Properties predicted by machine learning for materials that may not exist.

| compound | symmetry | theory | result |
|---|---|---|---|
| tetragonal Rh2Sn4Co3Tb3 | P4/mbm, No. 127 | ML-r²SCAN | daylight through a 10 nm film 26.2 % |
| orthorhombic Zn3Rb2S4 | Ibam, No. 72 | ML-r2SCAN+rVV10 | vibrational free energy (600 K) -170 meV/atom |